# Estimates from a network trained on simulations

ML-r2SCAN predicts that Co2Mg5La4 (P2/m, No. 10) has an imaginary dielectric function ε_2 (interband only) at 3 eV of 9.5.
ML-r2SCAN predicts that Y6Ru5Cu (Cmmm) has an imaginary dielectric function ε_2 (interband only) at 3 eV of 10.2.
ML-r2SCAN predicts that Bi2GaPd8 (C2/m, No. 12) has an imaginary dielectric function ε_2 (interband only) at 3 eV of 11.0.
ML-r2SCAN predicts that LiRh5Hf4 (C2/m, No. 12) has an imaginary dielectric function ε_2 (interband only) at 3 eV of 13.6.
ML-r2SCAN gives AlB2-type YbB2 an imaginary dielectric function ε_2 (interband only) at 3 eV of 6.23.
ML-r2SCAN predicts that Ag20Zn2Al3La3Ba2 (Pm, No. 6) has an imaginary dielectric function ε_2 (interband only) at 3 eV of 6.42.
ML-r2SCAN predicts that SnAu2Ca8 (C2/m, No. 12) has an imaginary dielectric function ε_2 (interband only) at 3 eV of 4.85.
ML-r2SCAN predicts that Zn2Pt4Au3 (C2/m) has an imaginary dielectric function ε_2 (interband only) at 3 eV of 11.3.
ML-r2SCAN gives Mg4AgIn5 (P4/mmm) an imaginary dielectric function ε_2 (interband only) at 3 eV of 6.75.
ML-r2SCAN predicts that Pt5MoNb4 (Pmmm, No. 47) has an imaginary dielectric function ε_2 (interband only) at 3 eV of 19.1.
ML-r2SCAN predicts that In2Ag3Au2 (C2/m) has an imaginary dielectric function ε_2 (interband only) at 3 eV of 6.48.
ML-r2SCAN predicts that LaAuNi (I-43m) has an imaginary dielectric function ε_2 (interband only) at 3 eV of 10.8.